ML estimates for materials that may not exist.

We ran ML-DFT (r2SCAN) on RuGa on GaSb(001) and found that its γ_int is 0.72 J m⁻².
We ran ML-DFT (r2SCAN) on the Si(110)/HfSn interface and found that its γ_int is 0.29 J m⁻².